Wherever a method is named below, the value is a machine-learned estimate of what it would give, not a calculation or measurement. Some random noise has been added.

The value we adopt for the ML-r2SCAN meta-GGA work of separation (relaxed, with the impurity staying on whichever surface gives the lower energy) of the Pt(001)/InTaO4(010) junction incorporating an amount of Ti equivalent to 1.08 ML (remark: not checked against measurements) is about 3.02 J m-2.
Within the ML-r2SCAN+rVV10 approximation, the work of adhesion (energy per area to part the interface into relaxed surfaces, leaving the impurity where the energy is lower) for the In(101)/N-ended tungsten carbide-structured TaN(0001) stack with 3.0 atoms/nm² of C between the layers (remark: this method has passed no lab check, and failed one on pairs that react) takes the value 2.5 J m-2.
We consider TiAl(101)/CaF2(111) with 0.43 ML of Mn between film and substrate (remark: this method failed a lab check: a work of adhesion's change between two substrates), for which the ML-r2SCAN+rVV10 film-substrate work of separation (including relaxation, with the impurity remaining on the surface where it is more stable) is 0.7 J m-2.
Turning to Zn(0001) on HfSi(111) with 4.1 atoms of S per square nanometre trapped beneath the film (remark: not checked against measurements), the ML-r2SCAN meta-GGA interfacial work of separation (both surfaces relaxed, impurity retained by the one that binds it more strongly) amounts to about 0.65 J m-2.
Estimated work of separation after relaxation for an overlayer of Ag(111) on RuO2(101) with F at 1/4 monolayer coverage at the buried interface (remark: this method has passed no lab check, and failed one on pairs that react) (ML-r2SCAN+rVV10): 1.37 J m-2.
ML-r2SCAN+rVV10 predicts the relaxed separation energy per unit area for TiB(101) covered first with S impurities at 2.9e14 cm⁻² and then with Cr(110) (remark: this method has passed no lab check, and failed one on pairs that react) to be 2.1 J m-2.
ML-r2SCAN+rVV10 puts the relaxed separation energy per unit area for the Au(001)/C-ended WC(0001) stack with Zr impurities at 9.1e14 cm⁻² between the layers (remark: this method has passed no lab check, and failed one on pairs that react) at 3.4 J m-2.
When Pt(111) in contact with VN(001) across an interface containing Mg at a dose of 9.8e14 cm^-2 (remark: this method has passed no lab check, and failed one on pairs that react) is treated with ML-r2SCAN+rVV10, the impurity-modified work of separation is about 2.22 J m-2.
For the Ir(111)/ZnGa2O4(001) stack with Cl at a dose of 1.2e15 cm^-2 between the layers (remark: this method failed a lab check: a work of adhesion's change between two substrates), we find the ML-r2SCAN+rVV10 work of separation (relaxed separated slabs minus the joined interface, per unit area, with the impurity on its preferred side) to be 0.4 J m-2.
